{"compound": "TlAlGeS3", "space_group": "P21/m", "system": "Si on Al's site", "method": "ML-r2SCAN with HSE06 band edges", "remark": "further charges may be stable", "E(+/0) - E_VBM [eV]": 0.9}